Machine-learning estimates, not calculations

{"compound": "F-43m CdTe(100) on P21/c HfO2(11-1)", "method": "ML-estimated r²SCAN+rVV10", "work of separation [J/m2]": 0.47}
{"compound": "film of P63/mmc Ru(10-10) on Pnma Pt2Ge3(100)", "method": "ML-estimated r²SCAN+rVV10", "work of separation [J/m2]": 3.93}